Within ML-r2SCAN, ZrInRu [P-6m2] is found to have a spectral reflectance R(λ) at 450 nm of 52 %.

Sc<sub>3</sub>Au<sub>4</sub> [I4/mmm, No. 139] was studied in ML-r2SCAN, where its resistivity × MFP, worst axis equals 34 ×10⁻¹⁶ Ω m².

Within ML-r²SCAN+rVV10, OS<sub>4</sub> [Pbam, No. 55] is found to have a phonon free energy F<sub>ph</sub>(100 K) of 51 meV per atom.

Within ML-r2SCAN, Ta<sub>4</sub>WRu [Cmmm, No. 65] is found to have a spontaneous magnetization of 0.01 T.

LaTiSi<sub>2</sub>Ir<sub>2</sub> [R-3m, No. 166] was studied in ML-r2SCAN, where its imaginary part of the relative permittivity at 633 nm equals 17.

Within ML-r²SCAN with HSE06 band edges, O<sub>i</sub> in Ta<sub>2</sub>Cd<sub>3</sub>P<sub>4</sub>O<sub>18</sub> [C2/m, No. 12] (remark: further charges may be stable) is found to have an E<sub>c</sub> − ε(+/0) of 3.7 eV.

Within ML-r2SCAN, Be<sub>2</sub>SePo [P-4m2, No. 115] is found to have a hydrostatic piezoelectric strain coefficient (magnitude) of 0.1 pC/N.

BiSb<sub>7</sub>O<sub>19</sub> [P6<sub>3</sub>22, No. 182] was studied in ML-r2SCAN, where its theoretical density equals 6.7 g/cm^3.